Values estimated by a neural network for real and hypothetical materials:

Ca4Mn12NiS15 (space group Im-3m) was studied in ML-r2SCAN and r2SCAN+rVV10, where its static ε_r equals 18. Within ML-DFT (r2SCAN), SrSbO2N (space group P-62c) is found to have a static ε_r of 17.